Estimates for ideal, clean interfaces

With ML-r2SCAN+rVV10, we obtain for Cmcm Nb2B3(010) on I-42d CuBS2(101) (remark: this method failed a lab check: work of separation) a work per unit area to separate the interface into two free surfaces of 2.6 J/m².

Calculations on the Pm-3m ThTe(111)/P63/mmc Ta2GaC(0001) interface with ML-r2SCAN+rVV10 yield a work per unit area to separate the interface into two free surfaces of 2.9 J/m².

Calculations on the F-43m InP(100)/F-43m BeS(110) interface with ML-r2SCAN+rVV10 yield a work per unit area to separate the interface into two free surfaces of 0.4 J/m².

Calculations on the Au(001)/BaO-terminated cubic perovskite-type BaTiO3(001) interface with ML-r2SCAN+rVV10 (remark: this method failed a lab check: a work of adhesion's change between two substrates) yield a reversible work per unit area to separate the interface into two free surfaces of 0.8 J/m².

With ML-r2SCAN+rVV10, we obtain for P-3m1 SrMg2Sb2(0001) on Fm-3m SrF2(111) a work per unit area to separate the interface into two free surfaces of 0.6 J/m².

Calculations on the Fm-3m TbAs(100)/P6/mmm AlB2(10-11) interface with ML-r2SCAN+rVV10 yield a work per unit area to separate the interface into two free surfaces of 1.4 J/m².

With ML-r2SCAN+rVV10, we obtain for the P42/mnm IrO2(100)/I4/mmm Cs2HgO2(101) interface (remark: this method failed a lab check: work of separation) a work per unit area to separate the interface into two free surfaces of 0.6 J/m².

With ML-r2SCAN+rVV10, we obtain for the Fm-3m Pd(100)/P63/mmc Ti(10-10) interface a work per unit area to separate the interface into two free surfaces of 5.5 J/m².

With ML-r2SCAN+rVV10, we obtain for the P6/mmm NbB2(10-11)/Immm Ti3B4(001) interface a work per unit area to separate the interface into two free surfaces of 3.7 J/m².

Calculations on the Fm-3m LaMg3(110)/Fm-3m KBr(110) interface with ML-r2SCAN+rVV10 (remark: this method failed a lab check: work of separation) yield a work per unit area to separate the interface into two free surfaces of 0.4 J/m².

Calculations on the P63/mmc Tc(10-11)/Fm-3m HfN(100) interface with ML-r2SCAN+rVV10 yield a work per unit area to separate the interface into two free surfaces of 3.6 J/m².

With ML-r2SCAN+rVV10, we obtain for I4/mcm CuAl2(110) on P-3m1 MgI2(0001) (remark: this method failed a lab check: work of separation) a work per unit area to separate the interface into two free surfaces of 0.3 J/m².

Calculations on the F-43m CuBr(110)/Pm-3m RbGeI3(110) interface with ML-r2SCAN+rVV10 yield a work per unit area to separate the interface into two free surfaces of 0.2 J/m².

Calculations on the Fm-3m Al(100)/P-1 Ca2V2O7(001) interface with ML-r2SCAN+rVV10 (remark: this method failed a lab check: work of separation) yield a work per unit area to separate the interface into two free surfaces of 0.9 J/m².

Calculations on P6/mmm HfB2(0001) on P63/mmc Ti2AlC(0001) with ML-r2SCAN+rVV10 yield a work per unit area to separate the interface into two free surfaces of 8.6 J/m².

With ML-r2SCAN+rVV10, we obtain for Fm-3m Al(111) on Cmmm Nb5B6(010) a work per unit area to separate the interface into two free surfaces of 3.7 J/m².

With ML-r2SCAN+rVV10, we obtain for the Cd(0001)/β-NaFeO2-type LiGaO2(100) interface (remark: this method failed a lab check: a work of adhesion's change between two substrates) a reversible work per unit area to separate the interface into two free surfaces of 1.1 J/m².

With ML-r2SCAN+rVV10, we obtain for Pm-3m MgPd(100) on P41212 TeO2(101) (remark: this method failed a lab check: work of separation) a work per unit area to separate the interface into two free surfaces of 2.3 J/m².

Calculations on the Im-3m Na(110)/Fm-3m SrF2(111) interface with ML-r2SCAN+rVV10 (remark: this method failed a lab check: work of separation) yield a work per unit area to separate the interface into two free surfaces of 0.3 J/m².

With ML-r2SCAN+rVV10, we obtain for the Bi(0001)/rutile-type RuO2(101) interface (remark: this method has passed no lab check, and failed one on pairs that react) a reversible work per unit area to separate the interface into two free surfaces of 0.8 J/m².

With ML-r2SCAN+rVV10, we obtain for the Pm-3m Ti3AlC(110)/Fm-3m Cs2ZrCl6(110) interface (remark: this method failed a lab check: work of separation) a work per unit area to separate the interface into two free surfaces of 1.1 J/m².

With ML-r2SCAN+rVV10, we obtain for the P-3m1 Sb2Te(0001)/P-6m2 MoC(10-10) interface a work per unit area to separate the interface into two free surfaces of 1.1 J/m².

Calculations on the Cmcm Zr3AlN(021)/C2/c BiVO4(010) interface with ML-r2SCAN+rVV10 (remark: this method failed a lab check: work of separation) yield a work per unit area to separate the interface into two free surfaces of 3.2 J/m².

Calculations on the Pm-3m Ni3Si(100)/Pm-3n Nb3Sn(100) interface with ML-r2SCAN+rVV10 yield a work per unit area to separate the interface into two free surfaces of 4.5 J/m².